# A fitted model's guesses for real and hypothetical materials

With ML-r2SCAN, we obtain for SrLi3Zn3Au (P4/mmm, tetragonal) a sunlight absorbed by an opaque piece of 21.8 %. Calculations on La5Al5Ga6Si4Au5 (Cmmm, orthorhombic) with ML-r2SCAN yield a sunlight absorbed by an opaque piece of 41.7 %.